Machine-learning estimates, not calculations

{"compound": "CuPd (110) coating on LiNbO₃ (112̄0)", "method": "estimated r2SCAN+rVV10", "remark": "this method failed a lab check: a work of adhesion's change between two substrates", "work of separation [J/m²]": 0.94}
{"compound": "NiWO₄ (120) [P2/c]/Na₃AgO₂ (001) [Ibam] interface", "method": "estimated r2SCAN+rVV10", "work of separation [J/m²]": 0.9}
{"compound": "MgAg (110) [Pm3̄m]/CdCl₂ (0001) [R3̄m] interface", "method": "estimated r2SCAN+rVV10", "remark": "this method failed a lab check: work of separation", "work of separation [J/m²]": 0.29}
{"compound": "Ni₃Sn₄ (201̄) [C2/m]/TbPO₄ (100) [I4₁/amd] interface", "method": "estimated r2SCAN+rVV10", "remark": "this method failed a lab check: work of separation", "work of separation [J/m²]": 0.55}
{"compound": "CuAu (110) [P4/mmm]/TiGe₂ (010) [Fddd] interface", "method": "estimated r2SCAN+rVV10", "work of separation [J/m²]": 2.36}
{"compound": "I4/mcm W2B(101) on Fm-3m Pt(111)", "method": "estimated r2SCAN+rVV10", "work of separation [J/m²]": 5.33}
{"compound": "Ag (111) [Fm3̄m]/Na (100) [Im3̄m] interface", "method": "estimated r2SCAN+rVV10", "work of separation [J/m²]": 1.03}
{"compound": "P-6m2 MoC(11-20) on P63/mmc Na3P(0001)", "method": "estimated r2SCAN+rVV10", "remark": "this method failed a lab check: work of separation", "work of separation [J/m²]": 1.35}
{"compound": "ThP (100) [Fm3̄m]/PtGeSe (010) [Pca2₁] interface", "method": "estimated r2SCAN+rVV10", "remark": "this method failed a lab check: work of separation", "work of separation [J/m²]": 1.41}
{"compound": "CdS (101̄0) [P6₃mc]/TlInSe₂ (100) [I4/mcm] interface", "method": "estimated r2SCAN+rVV10", "work of separation [J/m²]": 0.34}
{"compound": "NbRu (111) [P4/mmm]/VTc (111) [Pm3̄m] interface", "method": "estimated r2SCAN+rVV10", "work of separation [J/m²]": 5.13}
{"compound": "R-3m Bi(01-12) on Fm-3m NaH(100)", "method": "estimated r2SCAN+rVV10", "remark": "this method failed a lab check: work of separation", "work of separation [J/m²]": 0.3}